N1 O2 Sc1 Ti1 (012) [Pna2_1]
functional: ML-r²SCAN
surface energy per unit area: 1.43 J/m²

strontium digallide (121) [Imma]
functional: ML-r²SCAN
surface energy per unit area: 0.77 J/m²

Pb2Mn5O12 [P-1], (01-1) surface
functional: ML-r2SCAN+rVV10
surface energy per unit area: 0.65 J/m²

Ga1 Gd3 Nb1 O36 Ta11 (001) [P1]
functional: ML-r²SCAN
surface energy per unit area: 1.16 J/m²